Estimates for ideal, clean interfaces

formula	functional	remark	W_sep [J/m^2]
film of P63/mmc MoSe2(0001) on Fm-3m BaSe(100)	estimated r2SCAN+rVV10	-	0.3
film of Fm-3m ScSe(100) on R-3m PtCoO2(01-12)	estimated r2SCAN+rVV10	-	2.6
Cmcm YGe3(010) on I4/m Zr5Te4(110)	estimated r2SCAN+rVV10	-	1.5
film of I4/mmm In(101) on P6/mmm SrAg5(10-10)	estimated r2SCAN+rVV10	-	1.5
film of I4/mcm CuAl2(110) on F-43m TiNiSn(110)	estimated r2SCAN+rVV10	this method failed a lab check: work of separation	2.8
film of Fm-3m ZrC(100) on Pm-3n Mo3Ge(100)	estimated r2SCAN+rVV10	-	2.7
film of C2/c ZnSiO3(100) on Pnma MgB4(001)	estimated r2SCAN+rVV10	-	2.5
P42/nmc Nb4O5(100) on I-43d Cu15Si4(110)	estimated r2SCAN+rVV10	-	3.4